Rough figures, taken from calculations and perturbed at random

## diamond cubic Si (space group Fd-3m), As_Si-V_Si pair
approximate HSE06 results
remark: the host may rearrange around v_Si(-2)
binding energy (positive if they attract) (As_Si(+1) + v_Si(-2) → As_Si–v_Si(-1)): 1.38 eV

## crystalline InGaZnO4, with Ga and Zn ordered in rows, Sn on In's site next to a vacancy of O
approximate HSE06 results
neutral binding energy: 0.38 eV

## alpha-Al2O3 (space group R-3c), first-neighbour pair formed by the Al monovacancy and F substituting for O
approximate HSE06 results
remark: the host may rearrange around F_O–v_Al(+2); the host may rearrange around v_Al(+1); v_Al can rearrange into a lower defect
binding energy for F_O(+1) + v_Al(+1) → F_O–v_Al(+2): 1.63 eV

## bixbyite In2O3, F in place of one O atom paired with Zn at an In site
approximate HSE06 results
neutral complex dissociation energy: 2.5 eV

## 2H-AlN, Ga-on-Al substitution as a nearest neighbour of the O-on-N substitution
approximate HSE06 results
binding energy in the neutral charge state: 0.59 eV

## Hf0.5Zr0.5O2 in hafnia's polar orthorhombic form, with Hf and Zr in alternate (001) planes, Ga on Hf's site next to Mg on Hf's site
approximate HSE06 results
association energy for Ga_Hf(-1) + Mg_Hf(-2) → Ga_Hf–Mg_Hf(-3): -0.5 eV

## zinc-blende SiC, boron substituting for carbon paired with substitutional nitrogen on the carbon sublattice
approximate HSE06 results
complex binding energy, B_C(0) + N_C(+1) → B_C–N_C(+1): 0.1 eV

## rock-salt MgO, complex of N at an O site and a H_i interstitial
approximate HSE06 results
remark: N_O–H_i(+4) may not be converged
energy lowering upon pairing, N_O(+3) + H_i(+1) → N_O–H_i(+4): -0.26 eV

## zinc-blende GaP, Ga monovacancy directly beside a single Cd atom replacing Ga
approximate HSE06 results
remark: Cd_Ga–v_Ga(0) can rearrange into a lower defect; the host may rearrange around Cd_Ga–v_Ga(0); Cd_Ga–v_Ga can rearrange into a lower defect; v_Ga can rearrange into a lower defect
energy released by the reaction Cd_Ga(-1) + v_Ga(0) + h⁺ → Cd_Ga–v_Ga(0): 2.31 eV

## alpha-quartz SiO2 (space group P3221), Cu interstitial beside C at a Si site
approximate HSE06 results
remark: C_Si–Cu_i can rearrange into a lower defect
charge-neutral pair binding energy: 1.74 eV

## tetragonal SrTiO3 (space group I4/mcm), vacant O site and substitutional Al on the Ti site on neighbouring sites
approximate HSE06 results
remark: sensitive to the host's soft mode; the perfect host can distort, which the reference lacks
binding energy (positive if they attract) (Fermi level at the host's own trapped hole's level): 0.06 eV

## cubic InP (space group F-43m), S at a site normally held by P immediately neighbouring Zn at a site normally held by In
approximate HSE06 results
binding energy of the 0 complex: 0.68 eV

## monoclinic ZrO2 (space group P21/c), C on O's site next to F on O's site
approximate HSE06 results
E_B (neutral): 2.06 eV

## cuprite (Cu2O), sodium replacing a copper atom beside a Mg_Cu substitution
approximate HSE06 results
remark: the host may rearrange around Mg_Cu–Na_Cu(-1); the host may rearrange around Mg_Cu(-1)
binding energy (positive if they attract) (Mg_Cu(-1) + Na_Cu(0) → Mg_Cu–Na_Cu(-1)): 0.79 eV

## monoclinic HfO2, Si_Hf-Cu_i complex
approximate HSE06 results
remark: some electrons of Si_Hf(-2) may be the host's own
complex binding energy, Si_Hf(-2) + Cu_i(+1) → Si_Hf–Cu_i(-1): 2.25 eV

## cubic Sc2O3 (space group Ia-3), complex of Mg at a Sc site and N on the O site
approximate HSE06 results
fixed-charge binding energy (q = 0): 0.59 eV